Surrogate-model predictions

Crystal  Space group  System  Functional  Result
monoclinic HfO2  P21/c  one P atom in place of a host O atom and F at an interstitial site on neighbouring sites  ML-predicted HSE06  reaction energy gain for P_O(-1) + F_i(-1) → P_O–F_i(-2) 0.25 eV
Hf0.5Zr0.5O2 in hafnia's polar orthorhombic form, with Hf and Zr in alternate (001) planes  -  B on Hf's site next to Ga on Hf's site  estimated HSE06  fixed-charge binding energy for B_Hf(-1) + Ga_Hf(-1) → B_Hf–Ga_Hf(-2) 0.31 eV
monoclinic ZrO2  P21/c  Nb_Zr-Ta_Zr pair  ML-HSE06  binding energy of the 0 complex 0.26 eV
low quartz (SiO2)  -  Na on Si's site next to interstitial F  ML-predicted HSE06  binding energy with the Fermi level at the conduction band's bottom -1.2 eV
zircon-type ZrSiO4  -  Ca_Si-Cl_O pair  ML-HSE06  binding energy (positive if they attract) (Ca_Si(+1) + Cl_O(+1) → Ca_Si–Cl_O(+2)) 1.04 eV
cubic diamond (C)  -  nearest-neighbor pair of tin substituting for carbon and substitutional cadmium on the carbon sublattice  ML-HSE06  pair binding energy (Cd_C(0) + Sn_C(0) → Cd_C–Sn_C(0)) 3.31 eV
wurtzite BeO  -  In-on-Be substitution in the first coordination shell of an extra Cr atom between lattice sites  ML-estimated HSE06  charge-neutral pair binding energy 1.76 eV
α-Al2O3  -  P on O's site next to a vacancy of O  estimated HSE06  binding energy associated with P_O(-1) + v_O(-1) → P_O–v_O(-2) 0.6 eV
3C-SiC  -  nearest-neighbour pair of substitutional Sn on the C site and an empty C lattice site  ML-HSE06  binding energy of the pair in charge state 0 2.36 eV
rutile GeO2  -  first-neighbour pair formed by interstitial Be and one Mn atom in an interstitial position  ML-HSE06  pair binding energy at total charge 0 1.08 eV
2H-MoS2  P63/mmc  complex of a silicon atom occupying a molybdenum site and an yttrium atom occupying a molybdenum site  surrogate HSE06  binding energy of the -3 complex -0.08 eV
SiGe, ordered as zinc blende (the real alloy is random)  -  single Br atom replacing Si directly beside the O interstitial  estimated HSE06  Fermi-level-dependent binding energy at the valence band's top 0.2 eV
cubic BN  -  nearest-neighbor pair of O on the N site and Al replacing a B atom  ML-predicted HSE06  binding energy (positive if they attract) (Al_B(0) + O_N(-1) → Al_B–O_N(-1)) 1.54 eV
hexagonal GaN  -  Si_N-V_N complex  ML-HSE06  complex binding energy for total charge +1 0.69 eV
zinc-blende ZnS  F-43m  Re_Zn-Cu_i pair  ML-predicted HSE06  binding energy of the +3 complex -0.73 eV
rock-salt MgO  -  1NN complex of one Ge atom in place of a host Mg atom with one Al atom in place of a host Mg atom  estimated HSE06  complex binding energy for total charge -1 1.13 eV
w-AlN  -  O on N's site next to interstitial Cr  surrogate HSE06  complex binding energy for total charge +3 -1.44 eV
germanium  -  one C atom in place of a host Ge atom and one N atom in an interstitial position side by side  ML-HSE06  equilibrium binding energy at the conduction band's bottom 0.96 eV
anatase TiO2  -  nearest-neighbor pair of an Y_Ti substitution and an Al atom occupying a Ti site  estimated HSE06  fixed-charge binding energy (q = +1) 0.68 eV
cubic Y2O3  Ia-3  substitutional germanium on the yttrium sublattice next to a Zn_Y substitution  surrogate HSE06  binding energy (positive if they attract) (Ge_Y(+1) + Zn_Y(0) → Ge_Y–Zn_Y(+1)) 0.7 eV
rhombohedral LaAlO3  -  vacant O site immediately neighbouring Zn on the La sublattice  surrogate HSE06  binding energy associated with Zn_La(0) + v_O(+2) → Zn_La–v_O(+2) 0.73 eV
c-Si  -  extra Fe atom between lattice sites paired with the Na interstitial at nearest-neighbour distance  estimated HSE06  binding energy (positive if they attract) (Fe_i(+1) + Na_i(+1) → Fe_i–Na_i(+2)) -0.25 eV
bixbyite Sc2O3  -  missing scandium atom beside substitutional chlorine on the oxygen sublattice  ML-predicted HSE06  binding energy with pair and constituents neutral 6.07 eV
Si2N2O  Cmc21  single C atom replacing O and W on the Si sublattice on neighbouring sites  ML-predicted HSE06  equilibrium binding energy at the conduction band's bottom -0.91 eV